Predictions of a model fitted to DFT for possibly hypothetical materials

Calculations on F on Se's site in Ba3SiSe5 (Pnma) with ML-HSE06 (remark: further charges may be stable) yield a (0/+1) level relative to the valence band maximum of 2.28 eV.

With ML-r2SCAN+rVV10 with HSE06 band edges, we obtain for a vanadium-on-magnesium substitution in ordered Mg₀.₅Cd₀.₅SiAs₂ (I4̄) (remark: further charges may be stable) a (0/+1) level relative to the valence band maximum of 0.72 eV.

With ML-HSE06, we obtain for a Mgᵢ center in ordered Mg₀.₅Zn₀.₅Te (P4̄m2) (remark: further charges may be stable) a (0/+1) level relative to the valence band maximum of 2.28 eV.

With ML-HSE06, we obtain for a Si_Al center in silver aluminate (AgAlO₂) (R3̄m) (remark: further charges may be stable) a (0/+1) level relative to the valence band maximum of 2.72 eV.

Calculations on a V_N center in ordered MgGe₀.₅Si₀.₅N₂ (I4̄) with ML-DD-RSH-CAM (remark: further charges may be stable) yield a (0/+1) level relative to the valence band maximum of 3.99 eV.

With ML-HSE06, we obtain for interstitial N in NaBeN (P21/c) (remark: further charges may be stable) a (0/+1) level relative to the valence band maximum of 0.73 eV.

With ML-DD-RSH-CAM, we obtain for a Ti_Al center in zincblende aluminum nitride (remark: further charges may be stable) a (0/+1) level relative to the valence band maximum of 4.02 eV.

Calculations on S on O's site in K2ZnO2 (I4/mmm) with ML-r2SCAN with HSE06 band edges (remark: further charges may be stable) yield a (0/+1) level relative to the valence band maximum of 0.55 eV.

With ML-r2SCAN with HSE06 band edges, we obtain for a Sb_S center in calcium tin sulfide (Ca₂SnS₃) (Immm) (remark: further charges may be stable) a (0/+1) level relative to the valence band maximum of 0.21 eV.

Calculations on a Nᵢ center in zinc molybdenum nitride (Zn₃MoN₄) (Pmn2₁) with ML-r2SCAN with HSE06 band edges (remark: further charges may be stable) yield a (0/+1) level relative to the valence band maximum of 1.46 eV.

With ML-r2SCAN with HSE06 band edges, we obtain for a W_Si center in ordered MgSiAs₁.₅P₀.₅ (C2) (remark: further charges may be stable) a (0/+1) level relative to the valence band maximum of 0.69 eV.

With ML-DD-RSH-CAM, we obtain for an O_As center in tantalum cobalt arsenide (Ta₄Co₅As₅) (I4̄) (remark: further charges may be stable) a (0/+1) level relative to the valence band maximum of 0.66 eV.

With ML-r2SCAN+rVV10 with HSE06 band edges, we obtain for a Eu_Tb center in cesium terbium zinc selenide (CsTbZnSe₃) (Cmcm) (remark: further charges may be stable; 4f levels left out) a (0/+1) level relative to the valence band maximum of 0.21 eV.

Calculations on a Seᵢ center in iron indium selenide (FeInSe₃) (P3m1) with ML-r2SCAN with HSE06 band edges (remark: further charges may be stable) yield a (0/+1) level relative to the valence band maximum of 0.47 eV.

Calculations on La on Ba's site in Ba2GaGeN (P21/m) with ML-r2SCAN+rVV10 with HSE06 band edges (remark: further charges may be stable) yield a (0/+1) level relative to the valence band maximum of 0.35 eV.

With ML-r2SCAN with HSE06 band edges, we obtain for Y on Ca's site in Ca2YNbO6 (R3) (remark: further charges may be stable) a (0/+1) level relative to the valence band maximum of 4.47 eV.